Properties predicted by machine learning for known or invented materials:

## W4GeP3 (#6)
ML-r2SCAN results
stiffness coefficient c12: 152 GPa

## Rh2CaGe (#63)
ML-r2SCAN results
interband imaginary permittivity ε″ at 0.75 eV: 40.4